Estimated by a model fitted to DFT

At the surrogate HSE06 level, a single H interstitial paired with Te substituting for C at nearest-neighbour distance in diamond shows a binding energy (positive if they attract) (Te_C(0) + H_i(0) → Te_C–H_i(0)) of 1.81 eV.
According to ML-HSE06, the B_Ga substitutional defect and Re on the Ga sublattice side by side in 3C-GaP has a binding energy, neutral complex from neutral partners of 0.07 eV.
According to estimated r2SCAN, the +1 state of Ru(i) in ZrO2 in P42/nmc (tetragonal) has a migration barrier of 2.24 eV.
According to ML-HSE06, the nearest-neighbour configuration of an extra Na atom between lattice sites and a single N interstitial in rhombohedral perovskite LaAlO3 has a stabilization energy of the pair in N_i(0) + Na_i(+1) → N_i–Na_i(+1) of 0.27 eV.